Machine-learning estimates, not calculations

At the ML-estimated HSE06 level, Al substituting for Hf next to an O interstitial in monoclinic HfO2 (P21/c) (remark: shallow levels aren't counted) shows a E_C − ε(0/-1) of 4.21 eV.